Surrogate-model predictions

| formula | method | remark | result |
|---|---|---|---|
| Co₂Si(101) with an YCo₅(0001) overlayer | ML-estimated r2SCAN+rVV10 | - | work per unit area to separate the interface into two free surfaces 4.45 J m⁻² |
| Pm-3m TbHg(111) on P6/mmm TaB2(10-11) | ML-estimated r2SCAN+rVV10 | - | work per unit area to separate the interface into two free surfaces 2.55 J m⁻² |
| polar orthorhombic hafnia-type ZrO₂(100)/Cu₃Au(111) interface | ML-estimated r2SCAN+rVV10 | this method failed a lab check: a work of adhesion's change between two substrates | reversible work per unit area to separate the interface into two free surfaces 0.81 J m⁻² |
| BaMg₂Bi₂(0001) with a CaMg₂Sb₂(0001) overlayer | ML-estimated r2SCAN+rVV10 | - | work per unit area to separate the interface into two free surfaces 1.26 J m⁻² |